# Estimates from a network trained on simulations for materials that may not exist

With ML-r2SCAN+rVV10, we obtain for the (100) face of CsMgInAs2 (C2/m, monoclinic) a VBM depth below vacuum of 2.22 eV. Calculations on the (10-14) surface of MgSn(CO3)2 (R-3) with ML-DFT (r2SCAN) yield a VBM depth below vacuum of 6.30 eV. With ML-r2SCAN+rVV10, we obtain for the (110) face of CsNbSeS2 (Cmc21, orthorhombic) a VBM depth below vacuum of 4.81 eV. Calculations on the (0001) face of Rb2Ni3PtO6 (R-3m, rhombohedral) with ML-DFT (r2SCAN) yield a VBM depth below vacuum of 1.23 eV.